Learned estimates of DFT results for possibly hypothetical materials (not simulated directly).

ML-HSE06 with spin–orbit coupling run on InGaSb (In fraction 0.375)/In0.625Ga0.375As0.1875Sb0.8125 heterojunction grown on In0.5Al0.5As0.75Sb0.25(001) (remark: this method failed a lab check) finished: hole barrier from the first layer into the second = 0.07 eV